Surrogate-model predictions

monoclinic lithium orthotantalate (001)/PbFCl-type barium hydride chloride (001) was studied in ML-estimated r2SCAN+rVV10, where its separation work equals 0.53 J m-2.
orthorhombic Pt3Ge2(100)/trigonal zirconium diselenide (0001) was studied in ML-estimated r2SCAN+rVV10 (remark: this method failed a lab check: work of separation), where its separation work equals 1.09 J m-2.
hexagonal dihafnium sulfide (0001)/rhombohedral cadmium chloride (0001) was studied in ML-estimated r2SCAN+rVV10 (remark: this method failed a lab check: work of separation), where its separation work equals 1.68 J m-2.
Within ML-estimated r2SCAN+rVV10, pyrite-type palladium diarsenide (110)/tetragonal silver indium selenide (110) (remark: this method failed a lab check: work of separation) is found to have a separation work of 0.98 J m-2.